Machine-learning estimates, not calculations

Pm-3m MgAu(110) on Cmc21 Mg2PN3(100) / ML-predicted r2SCAN+rVV10 (remark: this method failed a lab check: work of separation) / work of separation 1.09 J/m²
ScAl$_{3}$(100) [Pm$\bar{3}$m]/RbNdSe$_{2}$(10$\bar{1}$4) [R$\bar{3}$m] junction / ML-predicted r2SCAN+rVV10 (remark: this method failed a lab check: work of separation) / work of separation 0.67 J/m²
I4/mcm Zr2Si(211) on P63mc CdSe(10-10) / ML-predicted r2SCAN+rVV10 (remark: this method failed a lab check: work of separation) / work of separation 1.66 J/m²
Bi$_{2}$Al$_{4}$O$_{9}$(100) [Pbam]/CuAlS$_{2}$(101) [I$\bar{4}$2d] junction / ML-predicted r2SCAN+rVV10 / work of separation 0.75 J/m²
P63/mmc Os(10-10) on I41/amd Mo2N(100) / ML-predicted r2SCAN+rVV10 / work of separation 4.69 J/m²
film of Fe(110) on Ti-terminated CaTiO$_{3}$(010) / ML-predicted r2SCAN+rVV10 (remark: this method failed a lab check: a work of adhesion's change between two substrates) / work of separation 2.02 J/m²
AlInP$_{2}$(112) [P$\bar{4}$m2] [zincblende (110)]/BaHI(001) [P4/nmm] junction / ML-predicted r2SCAN+rVV10 / work of separation 0.22 J/m²
TbAs(100) [Fm$\bar{3}$m]/Ga$_{2}$O$_{3}$(100) [C2/m] junction / ML-predicted r2SCAN+rVV10 (remark: this method failed a lab check: work of separation) / work of separation 0.66 J/m²
TaS$_{3}$(10$\bar{2}$) [P2$_{1}$/m]/Se(10$\bar{1}$0) [P3$_{1}$21] junction / ML-predicted r2SCAN+rVV10 (remark: this method failed a lab check: work of separation) / work of separation 0.16 J/m²
AlTi$_{4}$N$_{3}$(0001) [P6$_{3}$/mmc]/PbF$_{4}$(001) [I4/mmm] junction / ML-predicted r2SCAN+rVV10 (remark: this method failed a lab check: work of separation) / work of separation 8.33 J/m²
V$_{3}$Ge(100) [Pm$\bar{3}$n]/TmIn$_{3}$(110) [Pm$\bar{3}$m] junction / ML-predicted r2SCAN+rVV10 / work of separation 2.63 J/m²
ThN(111) [Fm$\bar{3}$m]/Cs(110) [Im$\bar{3}$m] junction / ML-predicted r2SCAN+rVV10 / work of separation 0.8 J/m²